Estimates for ideal, clean interfaces

I4/mcm Zr2Ni(211) on Fm-3m KF(100) by ML-estimated r2SCAN+rVV10 (remark: this method failed a lab check: work of separation) => ideal work of separation 0.63 J/m²